Estimated by a model fitted to DFT

[ML-r2SCAN+rVV10] inverse perovskite K3AuO(100) with a rhombohedral LiPb(11-20) overlayer (remark: this method failed a lab check: work of separation): work of separation = 0.54 J/m²